These calculated values have been blurred a little, so none is exact.

In the approximate hybrid DFT (HSE06) description of Ge on Al's site next to Zn on Al's site in alpha-Al2O3 (R-3c), the binding energy (positive if they attract) (Ge_Al(+1) + Zn_Al(-1) → Ge_Al–Zn_Al(0)) is 0.55 eV.
The table lists the approximate hybrid DFT (HSE06) binding energy (positive if they attract) (Si_Y(+1) + v_O(+1) → Si_Y–v_O(+2)) for the Si$_\text{Y}$-Va$_\text{O}$ complex in C-type Y$_{2}$O$_{3}$ as 0.43 eV.
What does approximate hybrid DFT (HSE06) give for the binding energy (positive if they attract) (Fermi level at the conduction band's bottom) of the O$_\text{As}$-O$_\text{As}$ complex in zinc-blende GaAs (No. 216) (remark: the host may rearrange around O_As–O_As(0); the host may rearrange around O_As(-1))? 0.8 eV.
With approximate DFT (r2SCAN), the binding energy (positive if they attract) (C_O(+2) + F_O(+1) → C_O–F_O(+3)) for the C$_\text{O}$-F$_\text{O}$ complex in alpha-quartz SiO$_{2}$ (remark: the host may rearrange around C_O–F_O(+3); C_O–F_O(+3) may not be converged) is -1.11 eV.
Based on approximate PBE0, the binding energy (positive if they attract) (N_i(+1) + N_i(+1) → N_i–N_i(+2)) for the N$_\text{i}$-N$_\text{i}$ complex in 2H-AlN is estimated at about 2.4 eV.
Result for the Al$_\text{Ga}$-O$_\text{i}$ complex in monoclinic Ga$_{2}$O$_{3}$, approximate hybrid DFT (HSE06) level, binding energy (positive if they attract) (Al_Ga(0) + O_i(-2) → Al_Ga–O_i(-2)): 0.3 eV.
Evaluating the binding energy (positive if they attract) (B_Si(0) + v_O(0) → B_Si–v_O(0)) for the B$_\text{Si}$-Va$_\text{O}$ complex in Si$_{2}$N$_{2}$O (No. 36) with approximate PBE0 gives 2.80 eV.
Within approximate hybrid DFT (HSE06), the binding energy (positive if they attract) (Li_Ga(-1) + Zn_Ga(-1) → Li_Ga–Zn_Ga(-2)) for Li on Ga's site next to Zn on Ga's site in β-Ga2O3 (C2/m) comes to about 0.29 eV.
For the C$_\text{N}$-Si$_\text{N}$ complex in β-Si$_{3}$N$_{4}$ (remark: the host may rearrange around C_N–Si_N(+2)), the approximate hybrid DFT (HSE06) binding energy (positive if they attract) (C_N(+1) + Si_N(+1) → C_N–Si_N(+2)) is about 0.98 eV.
Going by approximate PBE0, the binding energy (positive if they attract) (Ga_Hf(0) + Si_Hf(+1) → Ga_Hf–Si_Hf(+1)) for Ga on Hf's site next to Si on Hf's site in HfZrO4 (Pc, an ordered alloy) (remark: the host may rearrange around Ga_Hf–Si_Hf(+1)) should be 0.49 eV.
For reference, the approximate hybrid DFT (HSE06) binding energy (positive if they attract) (Fermi level at the valence band's top) for In on Ge's site next to a vacancy of Ge in diamond-cubic Ge (Fd-3m) is about 1.5 eV.
The approximate hybrid DFT (HSE06) functional places the binding energy (positive if they attract) (Fermi level at the conduction band's bottom) for Be on Ga's site next to Si on In's site in CuAu-I ordered InGaAs2 (P-4m2, an ordered alloy) at about 0.02 eV.
For the binding energy (positive if they attract) (Al_Hf(0) + Nb_Hf(+1) → Al_Hf–Nb_Hf(+1)) of the Al$_\text{Hf}$-Nb$_\text{Hf}$ complex in monoclinic HfO$_{2}$, approximate PBE0 yields about 0.27 eV.
For N on O's site next to Zn on Ga's site in InGaZnO4 (P2/m, an ordered alloy) (remark: the host may rearrange around N_O–Zn_Ga(+2); the host may rearrange around N_O(+3); N_O(+3) may not be converged), the binding energy (positive if they attract) (N_O(+3) + Zn_Ga(-1) → N_O–Zn_Ga(+2)) expected from approximate hybrid DFT (HSE06) is 1.6 eV.
